Machine-learning estimates, not calculations

Q: What does ML-predicted r²SCAN+rVV10 give for Pnma NiGe(101) on P63/mmc V2GaC(10-10)?
A: The work of interfacial separation is 2.16 J/m^2.